Surrogate-model predictions for materials that may not exist (not simulated directly).

With ML-r2SCAN with HSE06's shift, we obtain for amorphous Ge33Se40Te27 (remark: a learned potential made the glass; this method failed a lab check) a predicted Tauc gap of 0.93 eV.
With ML-r2SCAN with HSE06's shift, we obtain for a-Sc₀.₂₂S₀.₇₈ (remark: a learned potential made the glass; this method failed a lab check) a predicted Tauc gap of 2.36 eV.
With ML-r2SCAN with HSE06's shift, we obtain for amorphous W48Zr38Si14 oxide (remark: a learned potential made the glass; this method failed a lab check) a predicted Tauc gap of 4.26 eV.
With ML-r2SCAN with HSE06's shift, we obtain for a-Ge₀.₂₆Si₀.₀₆Sb₀.₄₃Te₀.₂₅ (remark: a learned potential made the glass; this method failed a lab check) a predicted Tauc gap of 0.27 eV.
Calculations on a-Al0.65P0.16La0.11Si0.08Ox with ML-r2SCAN with HSE06's shift (remark: a learned potential made the glass; this method failed a lab check) yield a predicted Tauc gap of 6.64 eV.
Calculations on amorphous Ta73Hf27 oxynitride with 37% N with ML-r2SCAN with HSE06's shift (remark: a learned potential made the glass; this method failed a lab check) yield a predicted Tauc gap of 3.33 eV.
Calculations on a-Si₀.₆₈Sr₀.₃₂O₁.₆₈ with ML-r2SCAN with HSE06's shift (remark: a learned potential made the glass; this method failed a lab check) yield a predicted Tauc gap of 6.27 eV.
Calculations on amorphous Ge76Zr15Si9 oxide with ML-r2SCAN with HSE06's shift (remark: a learned potential made the glass; this method failed a lab check) yield a predicted Tauc gap of 5.14 eV.
With ML-r2SCAN with HSE06's shift, we obtain for a-In₀.₉₃Na₀.₀₇O₁.₄₃ (remark: a learned potential made the glass; this method failed a lab check) a predicted Tauc gap of 1.94 eV.
Calculations on a-Y₀.₃₃As₀.₃₃Se₀.₃₄ with ML-r2SCAN with HSE06's shift (remark: a learned potential made the glass; this method failed a lab check) yield a predicted Tauc gap of 1.85 eV.
With ML-r2SCAN with HSE06's shift, we obtain for a-Ta₀.₇₂W₀.₁₄Hf₀.₁₄O₂.₅ (remark: a learned potential made the glass; this method failed a lab check) a predicted Tauc gap of 4.35 eV.
With ML-r2SCAN with HSE06's shift, we obtain for a-AlPbBOxNy (Al:Pb:B = 70:26:4, O:N = 53:47) (remark: a learned potential made the glass; this method failed a lab check) a predicted Tauc gap of 3.19 eV.